These calculated values have been blurred a little, so none is exact.

The approximate r²SCAN data give the interface segregation energy with respect to a bulk-like site in GaSb for Al substituting for Ga at the InAs/GaSb(001) heterointerface (1.33×10¹⁴ per cm²) as -0.1 eV.
The approximate r²SCAN result for the interface segregation energy with respect to a bulk-like site in Al₀.₂₅Ga₀.₇₅As of an interstitial fluorine atom at the interface of Al₀.₂₅Ga₀.₇₅As grown on (001)-oriented GaAs (1.56×10¹⁴ per cm²) is about -0.04 eV.
The approximate r²SCAN data give the energy of segregation from the silicon interior to the interface for Be in place of Ge or Si at the interface of Si on Si0.75Ge0.25(001) (1.66×10¹⁴ per cm²) (remark: the alloy is an ordered stand-in) as about -0.31 eV.
For Mg in place of Ga at the interface of InAs on GaSb(001) (1.33×10¹⁴ per cm²), the interface segregation energy with respect to a bulk-like site in GaSb expected from approximate r²SCAN is -0.04 eV.
[approximate HSE] The interface segregation energy with respect to a bulk-like site in In₀.₅Al₀.₅As for an interstitial fluorine atom at the interface of In₀.₅Al₀.₅As grown on (001)-oriented InP (1.43×10¹⁴ per cm²) is about 0.05 eV.
Q: What is the approximate r²SCAN interface segregation energy with respect to a bulk-like site in Si₀.₅Ge₀.₅ for the Si₀.₅Ge₀.₅/Si(110) heterojunction with H incorporated interstitially at the interface (0.6×10¹⁴ per cm²) (remark: the alloy is an ordered stand-in)? A: about -0.01 eV.
